## orthorhombic C5H9N2O8Al in C222_1
ML-DFT-HSE06 results
high-frequency dielectric constant: 2.27

## Ge2ON2 in Cmc21, Ir on Ge's site, in the growth that favours it most
ML-r2SCAN with HSE06 band edges results
remark: further charges may be stable
midgap formation energy: 4.63 eV

## triclinic Y4Al4O11 (yttrium aluminum oxide) in P1
ML-DFT-r2SCAN results
electron band mass: 2.32 mₑ

## monoclinic AgMg2InSe4 (silver magnesium indium selenide) in Cm, point defect Al_Mg, in the growth limit that most favours this defect
ML-r2SCAN+rVV10 with HSE06 band edges results
remark: further charges may be stable
midgap formation energy: 0.15 eV

## ML SnS2 contacted by Co(10-10)
ML-r2SCAN+rVV10 results
work of separation without relaxation: 5.77 J m⁻²

## hexagonal PtSb (platinum antimonide) in P6_3/mmc, Pt and Sb on each other's sites, charge: 0
ML-DFT-r2SCAN results
formation energy of a pair of neighbouring anti-site defects: 3.04 eV

## trigonal BaHLuO2 in P3_221
ML-DFT-r2SCAN results
bulk modulus: 95 GPa

## rhombohedral AsIRa2 in R-3m
ML-r2SCAN+rVV10 results
electron band mass: 0.43 mₑ